ML estimates for possibly hypothetical materials

compound	method	remark	electron barrier [eV]
TaPt3/InP(001) interface	ML-r2SCAN with HSE06 band edges	this method failed a lab check	0.41
Ta3Au/GaAs(110) interface	ML-r2SCAN with HSE06 band edges	this method failed a lab check	0.55